Throughout this document, values are a machine-learned model's estimates of what the named functional would produce, not calculations or measurements. Some random noise has been added.

Note that the surrogate HSE06 binding energy (neutral pair relative to its separate neutral parts, positive if bound) for SiGe (F-43m) with Au substituting for Si sitting right next to one Be atom in place of a host Si atom is 0.50 eV.
Within surrogate HSE06, the interstitial binding energy (relative to the existing neutral cluster and a distant neutral interstitial, positive if bound) for the S interstitial attached to the vacancy-dopant cluster S4V in Ge comes to 1.9 eV.
Surrogate HSE06 binding energy (separated minus paired, all defects neutral) for the nearest-neighbour pair of interstitial Sc and a single Ga atom replacing Si in SiGe, ordered as zinc blende (the real alloy is random): 2.0 eV.
When one Ru atom in place of a host Ge atom paired with In occupying one Ge site at nearest-neighbour distance in SiGe, ordered as zinc blende (the real alloy is random) is treated with surrogate HSE06, the binding energy (drop in energy from two distant neutral defects to one neutral pair) is about 0.5 eV.
The complex binding energy (sum of the two neutral formation energies minus that of the neutral pair) for Fe at an interstitial site in the first coordination shell of substitutional Sn on the Ge site in SiGe (F-43m), according to surrogate HSE06, is about -0.2 eV.
Estimated pairing energy (isolated neutral defects minus neutral pair, positive if bound) for the 1NN complex of Sb occupying one Ge site with the H-on-Si substitution in SiGe (surrogate HSE06): about 1.90 eV.
For the pairing energy (isolated neutral defects minus neutral pair, positive if bound) of silicon with the Sb-on-Si substitution sitting right next to one Mo atom in place of a host Si atom, surrogate HSE06 yields 1.7 eV.
The surrogate HSE06 functional places the pair binding energy (neutral charge states, negative if unbound) for Cr on a host lattice site next to one Cu atom in an interstitial position in Si (Fd-3m) at 2.9 eV.
The surrogate HSE06 result for the capture energy (drop in energy on adding one neutral interstitial to the neutral cluster) of a single Se4V defect in silicon with an extra Fe atom between lattice sites attached is 0.9 eV.
Density functional theory with surrogate HSE06 puts the neutral complex binding energy for SiGe (F-43m) containing a single Ba atom replacing Si and the Cd_Ge substitutional defect as nearest neighbours at 1.87 eV.
In the surrogate HSE06 description of the nearest-neighbour configuration of Ag on a host lattice site and H on a host lattice site in germanium, the pairing energy (isolated neutral defects minus neutral pair, positive if bound) is 1.38 eV.
In the case of a single Ag interstitial in the first coordination shell of substitutional Ga on the Si site in Si (Fd-3m), the defect binding energy (pair and separate parts all uncharged, positive means bound) from surrogate HSE06 is about 1.3 eV.
What does surrogate HSE06 give for the pair binding strength (energy by which the neutral pair lies below its separate neutral constituents) of a pair of adjacent defects in SiGe, ordered as zinc blende (the real alloy is random) comprising one N atom in an interstitial position and Sc at an interstitial site? 2.69 eV.
